Task: estimate the ML model of the study of adsorption in HSE06+D4 (starting from r²SCAN's structures) result for the (111) MgHfBi surface in P4/nmm.
Answer: HSE06-D4 adsorption energy of CO -2.12 eV

Task: estimate the ML-r²SCAN+rVV10 result for the (100) zircon-type AmSiO4 surface.
Answer: surface energy σ 0.93 J m⁻²

Task: estimate the ML-r²SCAN result for the (031) surface of MgCuAs in Pnma.
Answer: workfunction 3.94 eV

Task: estimate the ML-r²SCAN result for amorphous In66Hf21Zr13 oxide (remark: a learned potential made the glass).
Answer: total dielectric constant (electronic + ionic) 18.1

Task: estimate the ML-r²SCAN+rVV10 with HSE06 band edges result for Pd(111) on LaGaO3(120) (orthorhombic perovskite structure).
Answer: n-SBH 3.01 eV

Q: What does ML-r²SCAN+rVV10 with HSE06 band edges give for Im-3m W(100) on Fd-3m C(110) (remark: this method failed a lab check)?
A: The n-SBH is 4.26 eV.

Task: estimate the ML-r²SCAN result for BeIn on amorphous HfSiO4 (remark: a learned potential made the glass; this method failed a lab check).
Answer: eWF 4.04 eV

Task: estimate the ML-r²SCAN result for an isolated Ag solute atom in Mn in P63/mmc.
Answer: heat of solution with respect to the pure elemental solute 0.45 eV

Task: estimate the ML-r²SCAN result for K2Cu2HfTe4 in P42/mcm.
Answer: ε∞ (r2SCAN) 6.06

Task: estimate the ML-r²SCAN result for the Ru_W + W_Ru antisite pair in WRuAl in Ima2 (charge: 0).
Answer: energy required to interchange two atoms on nearby lattice sites -0.05 eV

Task: estimate the ML-r²SCAN on a learned potential's paths result for Mo interstitial migration in Mo3Bi in P-3m1 (path: the easiest).
Answer: migration barrier 0.56 eV

Q: What does ML-r²SCAN give for the (10-11) surface of Au4Mg3Co in R-3m?
A: The surface energy σ is 1.13 J m⁻².

Q: What does ML-r²SCAN give for Ti3Al8Ge3O24 in P2/m (at 300 K)?
A: The monoisotopic lattice thermal conductivity is 14.8 W m⁻¹ K⁻¹.

Task: estimate the ML-HSE06+SOC result for Ge/In0.4375Ga0.5625As0.8125P0.1875 (substrate: AlP0.6875Sb0.3125(001)) (remark: this method failed a lab check).
Answer: band offset VBM(Ge) − VBM(In0.4375Ga0.5625As0.8125P0.1875) 0.52 eV

Q: What does ML-r²SCAN+rVV10 with HSE06 band edges give for R3c BaB2O4(11-20) on P63mc ZnO(0001)A?
A: The band offset VBM(BaB2O4) − VBM(ZnO) is -1.09 eV.

Q: What does ML-r²SCAN with HSE06 band edges give for Ge (111) covered by Nb3Au (remark: this method failed a lab check)?
A: The n-SBH is 0.50 eV.